Formula; Space group; System; Functional; Remark; Result
CdMgS (Cd content 93.75%)–Hg₀.₃₇₅Zn₀.₁₂₅Mg₀.₅O heterointerface, strained to In₀.₃₇₅Al₀.₆₂₅As (001); -; -; ML-HSE06+SOC; this method failed a lab check; valence-band offset (first layer minus the second layer) -0.26 eV
Pnma Sb2Se3(100) on Cmcm Sr2Ta2O7(010); -; -; ML-r²SCAN+rVV10; this method failed a lab check; separation work 0.34 J m-2
Cl₈NaRhZn₂; P-1; -; ML-r²SCAN+rVV10; -; electron effective mass m* 3.8 m_e
CdK₂O₂; Pbcn; -; ML-DFT-PBEsol; -; predicted bandgap energy 1.21 eV
Ni₃Rb₂Se₂; R-3m; neutral rubidium vacancy, Rb-rich; ML-DFT-r2SCAN; -; E_form 1.26 eV
amorphous As₂₄Te₄₅Se₃₁ (at.%); -; -; ML-r²SCAN+D3; a learned potential made the glass; energy of formation 0.07 eV/atom
Be₄KP₃; Cmcm; (041) facet; ML-DFT-r2SCAN; -; E_surf 0.48 J m-2
Ba₇Be₄O₂₆PbTi₇; Cm; -; ML-r²SCAN0; -; static k value 36.5
Li₂Se(110) [Fm-3m] contacted by Ni₃Si(111) [Pm-3m], fit 3; -; -; ML-r²SCAN+rVV10 with HSE06 band edges; this method failed a lab check; barrier height Φ_Bn 1.20 eV
FeTi on amorphous HfO2; -; -; ML-DFT-r2SCAN; a learned potential made the glass; unrelaxed work of adhesion 3.56 J m-2
In; I4/mmm; aluminum dissolved at low concentration; ML-DFT-r2SCAN; -; heat of solution ΔH_sol from the pure element 0.55 eV
BiS₃Sc; P2₁/m; bismuth-on-sulfur antisite defect; ML-DFT-HSE06; further charges may be stable; trap level E_t − E_v (0/-) 0.85 eV
1L WSe₂–a-Ta₀.₉In₀.₁O₂.₄ interface; -; -; ML-r²SCAN with hybrid band edges; "a learned potential made the glass; this method failed a lab check"; CBO (insulator relative to the semiconductor) 0.27 eV
BaCaPd4Se8; P21; Ba vacancy, in the growth that favours it most; ML-r²SCAN with HSE06 band edges; further charges may be stable; E_form (E_F at midgap) 1.47 eV
Ru₂P in contact with CdZnTe₂(110); -; -; ML-DFT-r2SCAN; -; interface energy 1.02 J m-2
NaLiCa2Lu2Sn2O8F4; Fdd2; -; ML-PBE0; -; formation energy from the elements -2.92 eV/atom
Nb2Sc2Mo3; C2/m; -; ML-DFT-r2SCAN; -; formation energy from the elements 0.02 eV/atom
MnNi₂Se₄; C2/m; (11-2) facet; ML-DFT-PBEsol; -; E_surf 0.50 J m-2
AlCdF₂Tl; P4/mmm; -; ML-DFT-r2SCAN; -; predicted bandgap energy 0.00 eV
Sr2CdWO6; P21/c; O vacancy, in the growth that favours it most; ML-r²SCAN with HSE06 band edges; further charges may be stable; E_form (E_F at midgap) 0.43 eV
Nb₂TcZr; Immm; (010) facet; ML-DFT-r2SCAN; -; work function 4.39 eV
Ba₃Cd₂Sb₄; C2/m; (20-1) facet; ML-r²SCAN+rVV10; -; work function 2.84 eV
Mg₂Fe₂S₅ (2L); -; -; ML-r²SCAN+rVV10; this method failed a lab check; interfacial work of separation 0.310 J m-2
Co; P6₃/mmc; ruthenium dissolved at low concentration; ML-DFT-r2SCAN; -; heat of solution ΔH_sol from the pure element 0.67 eV
amorphous Si₀.₇₁Zr₀.₂₉O₀.₅₅N₀.₉₇; -; -; ML-r²SCAN with HSE06's shift; "a learned potential made the glass; this method failed a lab check"; predicted Tauc bandgap E_g 3.57 eV
WAg₂S₄ (2L); -; -; ML-r²SCAN+rVV10; this method failed a lab check; interfacial work of separation 0.235 J m-2
amorphous SiO2/HfO2 with an oxide layer of 75% Tl and 25% Ta; -; -; ML-DFT-r2SCAN; "a learned potential made the glass; this method failed a lab check; the HfO2 is largely crystalline"; ΔV_T -0.969 V
AlGe₃O₈; Immm; -; ML-DFT-r2SCAN; -; electron-phonon resistivity at 300 K 35.0 μΩ cm
Cs3RbIr4S8O32; Cm; -; ML-DFT-r2SCAN; -; static k value 6.53
Cs₇Cu₅H₁₀Si₅; P321; -; ML-DFT-HSE06; -; formation energy from the elements -0.11 eV/atom
HgBi₂S₄ (2L); -; -; ML-r²SCAN+rVV10; this method failed a lab check; interfacial work of separation 0.501 J m-2
BeRh on amorphous ZrO2 with 4.5 O/nm² between them; -; -; ML-DFT-r2SCAN; "a learned potential made the glass; this method failed a lab check"; WF_eff 4.37 eV